Within ML-r2SCAN+rVV10, RuB2(210) with a Sc(0001) overlayer (remark: this method failed a lab check) is found to have a work of adhesion (capped at twice the metal surface energy) of 3.03 J m-2.
Ti2N(101) with a K(110) overlayer was studied in ML-r2SCAN+rVV10 (remark: this method failed a lab check), where its work of adhesion (capped at twice the metal surface energy) equals 0.262 J m-2.
Within ML-r2SCAN+rVV10, Ni(111) on SrF2(111) (fluorite structure) (remark: this method failed a lab check) is found to have a work of adhesion (capped at twice the metal surface energy) of 0.55 J m-2.
Co(0001) on B-ended VB2(0001) (aluminium diboride structure) was studied in ML-r2SCAN+rVV10 (remark: this method failed a lab check), where its work of adhesion (capped at twice the metal surface energy) equals 4.50 J m-2.